Machine-learning estimates, not calculations

At the ML-predicted r2SCAN level, vacancy-mediated carbon diffusion in Ga2O3 in C2/m (β-phase, on Ga's site, paired with a vacancy of Ga, charge -2) shows an activation energy for migration of 3.2 eV. At the ML-predicted r2SCAN level, Se_O bound to a nearest-neighbour O vacancy in charge state +2 in θ-Al2O3 shows an activation energy for migration of 2.6 eV. According to surrogate r2SCAN, the +4 state of mobile interstitial Zr in La2O3 in P-3m1 (hexagonal) has an activation energy for migration of 1.93 eV. At the ML-r2SCAN level, vacancy-mediated Ta diffusion in Si in Fd-3m (diamond-cubic, on Si's site, paired with a vacancy of Si, charge +1) shows a migration barrier of 1.96 eV.